crystal; space group; theory; result
tetragonal silver magnesium lead sulfide (Ag2MgPbS4); I-42m; ML-r2SCAN + SOC; r2SCAN gap with the coupling 0.4 eV
monoclinic Ge3H4KN7S; P21; ML-r2SCAN+rVV10; bulk over shear modulus 1.7
tetragonal intermetallic La4PtGa4; P42/nmc; ML-DFT (r2SCAN); resistivity times mean free path 41 ×10⁻¹⁶ Ω m²
CsPtO2; Cmcm; ML-r2SCAN+rVV10; electron density of states mass 17 m_e
Mg2AuGe4; R-3m; ML-DFT (r2SCAN); elastic constant (C11) 100 GPa
rhombohedral cadmium platinum oxide (Cd2Pt3O8); R-3m; ML-DFT (r2SCAN); hydrostatic bulk modulus 141 GPa
tetragonal intermetallic ScV5Mn4; P4/mmm; ML-DFT (r2SCAN); sunlight absorbed by an opaque piece 45 %
rhombohedral potassium lithium calcium chloride (KLiCa2Cl6); R3; ML-r2SCAN+rVV10 shifted to the HSE06 gap; onset of direct absorption at 10 per μm 7.5 eV